Output of a DFT surrogate for real and hypothetical materials (not first-principles results):

Bi1 Li1 O1 S1 (Pca2₁, no. 29)
functional: ML-r2SCAN+rVV10
estimated electronic band gap: 1.4 eV

P2 Si6 Zn1 (I4₁/amd, no. 141)
functional: ML-r2SCAN meta-GGA
B0: 91 GPa

Ti4Fe9P10O44 (P-1)
functional: ML-r2SCAN+U
modulus of elasticity in shear: 55 GPa

Sr₂ZnN₂(001)/hexagonal MoTe₂(0001) junction, lattice match 2
functional: ML-r2SCAN+rVV10
remark: this method failed a lab check
work of separation per unit area: 0.6 J/m2

AgGaTeS (Cc), Fe on Ga's site
functional: ML-r2SCAN+rVV10 with HSE06 band edges
remark: further charges may be stable
(0/−) acceptor level above the valence band: 0.8 eV

Ti₂Pd deposited on AlSb(110)
functional: ML-r2SCAN meta-GGA
interfacial energy per unit area (γ_int): 0.5 J/m2

ordered LiBa₀.₅Ca₀.₅VO₄ (P3̄, no. 147)
functional: ML-r2SCAN meta-GGA
modulus of elasticity in shear: 38 GPa

Mo3 Ni13 Ta1 Te2 Ti1(101̄0) surface (P6̄2m, no. 189)
functional: ML-RPBE
hydrogen adsorption energy calculated with the RPBE functional: -0.6 eV

1L-Bi₂Te₃/Ru(0001)
functional: ML-r2SCAN+rVV10 with HSE06 band edges
remark: this method failed a lab check
electron injection barrier: -0.7 eV

amorphous SiO₂/HfO₂ with a mixed-oxide dipole layer (75% Yb, 25% Dy)
functional: ML-r2SCAN meta-GGA
remark: a learned potential made the glass; this method failed a lab check; the HfO2 is largely crystalline
change in threshold voltage: -0.30 V

2L-Fe₂GeI₂ (SG 166)
functional: ML-r2SCAN+rVV10
remark: this method failed a lab check
separation energy per unit area: 0.29 J/m2

I41/amd Mg2NF(101) on Ia-3 In2O3(100)
functional: ML-r2SCAN+rVV10 with HSE06 band edges
VBO (Mg₂NF relative to In₂O₃): 1.7 eV

orthorhombic BaTiO₃(010)/MoSe₂(0001)
functional: ML-r2SCAN+rVV10 with HSE06 band edges
VBO (BaTiO₃ relative to MoSe₂): -1.8 eV

Al4 Ta1 Zn1 (Pmmm, no. 47)
functional: ML-r2SCAN meta-GGA
E_form: -0.1 eV atom⁻¹

amorphous H₂₇La₅₆N₁₇ (density 2.428 g/cm³)
functional: ML-r2SCAN+rVV10
remark: a learned potential made the glass
E-modulus: 60 GPa

Au9 Ga2 Zn1 (P4/mmm, no. 123)
functional: ML-r2SCAN meta-GGA
plasma frequency: 6.9 eV

Ho3 Ir1 Tl1(210) surface (Pm3̄m, no. 221)
functional: ML-r2SCAN+rVV10
work function φ: 3.3 eV

As3 Cd1 Li5 Zn1 (Cm, no. 8)
functional: ML-r2SCAN meta-GGA
estimated electronic band gap: 1.1 eV

NaF (P63/mcm)
functional: ML-r2SCAN meta-GGA
hole eff. mass: 5 m_e

Co2 Sb4 Zn3 (P2₁/c, no. 14)
functional: ML-r2SCAN+rVV10
plasma frequency: 2.6 eV

amorphous Al₀.₇₆In₀.₂₄O₁.₅
functional: ML-r2SCAN meta-GGA
remark: a learned potential made the glass
static relative permittivity: 10

Ni2 O6 Pr1 Y1(121̄) surface (P2₁/m, no. 11)
functional: ML-r2SCAN meta-GGA
work function φ: 5.8 eV

Ta₅Ge₃(101)/Sb₂Se₃(100) junction
functional: ML-r2SCAN+rVV10
remark: this method failed a lab check
work of separation per unit area: 2.3 J/m2

monolayer WSSe (Se side down) on Al(110)
functional: ML-r2SCAN+rVV10
Wad (unrelaxed): 0.5 J/m2